Approximate values: calculated results with some random noise added.

If approximate LDA (Quantum ESPRESSO, on a learned potential's structure) is used for a Σ3(112) grain boundary in Cu with C at interstitial sites 1 and 2, the resulting mean segregation energy ΔE_seg per point defect is -0.09 eV.
This section concerns the phosphorus-decorated Σ5(210) grain boundary of rhodium (solute in interstice 1, 2-fold supercell), whose mean segregation energy ΔE_seg per point defect in approximate LDA (VASP, on a learned potential's structure) is -2.03 eV.
Approximate LDA (Quantum ESPRESSO, on a learned potential's structure, mesh ang: 32) puts the mean segregation energy ΔE_seg per point defect for the Mo Σ7(123) GB with S substituting for Mo at the compressed site (2× supercell) at -2.0 eV.
With approximate HSE06 (Ansatz, on a learned potential's structure, coarse mesh), the mean segregation energy ΔE_seg per point defect for a Σ11(113) grain boundary in rhodium with phosphorus occupying interstitial position 1 is -0.91 eV.
